BiOI monolayer contacted by AuAl2(111)
functional: ML-r2SCAN+rVV10
unrelaxed work of separation: 0.34 J/m²

monolayer GaSe on Au(111)
functional: ML-r2SCAN+rVV10
unrelaxed work of separation: 0.50 J/m²

SnSe monolayer contacted by RuO2(110)
functional: ML-r2SCAN+rVV10
unrelaxed work of separation: 1.81 J/m²

SnSe2 monolayer contacted by TiN(100)
functional: ML-r2SCAN+rVV10
unrelaxed work of separation: 1.16 J/m²

SnSe2 monolayer contacted by PdTe2
functional: ML-r2SCAN+rVV10
unrelaxed work of separation: 0.29 J/m²

InSe monolayer contacted by RuO2(110)
functional: ML-r2SCAN+rVV10
unrelaxed work of separation: 0.35 J/m²

TiS3 monolayer contacted by TaSe2
functional: ML-r2SCAN+rVV10
unrelaxed work of separation: 0.29 J/m²

WSSe monolayer (Se side down) contacted by Ni(100)
functional: ML-r2SCAN+rVV10
unrelaxed work of separation: 1.26 J/m²

monolayer ZrSe2 on TiN(100)
functional: ML-r2SCAN+rVV10
unrelaxed work of separation: 1.00 J/m²

monolayer MoSi2N4 on Ta2Se
functional: ML-r2SCAN+rVV10
unrelaxed work of separation: 0.34 J/m²

SnO monolayer contacted by Cu3Au(111)
functional: ML-r2SCAN+rVV10
unrelaxed work of separation: 1.19 J/m²

PtSe2 monolayer contacted by Sn(101)
functional: ML-r2SCAN+rVV10
unrelaxed work of separation: 0.48 J/m²

MoTe2 monolayer contacted by Ti3C2Cl2
functional: ML-r2SCAN+rVV10
unrelaxed work of separation: 0.26 J/m²

phosphorene monolayer contacted by Ti(10-11)
functional: ML-r2SCAN+rVV10
unrelaxed work of separation: 6.22 J/m²

HfSe2 monolayer contacted by HfN(100)
functional: ML-r2SCAN+rVV10
unrelaxed work of separation: 1.63 J/m²

PdSe2 monolayer contacted by ZrSiTe
functional: ML-r2SCAN+rVV10
unrelaxed work of separation: 0.29 J/m²

GeS monolayer contacted by Pd(100)
functional: ML-r2SCAN+rVV10
unrelaxed work of separation: 2.96 J/m²

PtSe2 monolayer contacted by ZrN(100)
functional: ML-r2SCAN+rVV10
unrelaxed work of separation: 1.64 J/m²

PtTe2 monolayer contacted by PdTe2
functional: ML-r2SCAN+rVV10
unrelaxed work of separation: 0.43 J/m²

monolayer WSSe (S side down) on Ti2CCl2
functional: ML-r2SCAN+rVV10
unrelaxed work of separation: 0.29 J/m²

SnS2 monolayer contacted by Al(111)
functional: ML-r2SCAN+rVV10
unrelaxed work of separation: 6.66 J/m²

MoTe2 monolayer contacted by PdTe2
functional: ML-r2SCAN+rVV10
unrelaxed work of separation: 0.31 J/m²

GaTe monolayer contacted by Ta(110)
functional: ML-r2SCAN+rVV10
unrelaxed work of separation: 1.58 J/m²

ZrS2 monolayer contacted by Zr(0001)
functional: ML-r2SCAN+rVV10
unrelaxed work of separation: 3.31 J/m²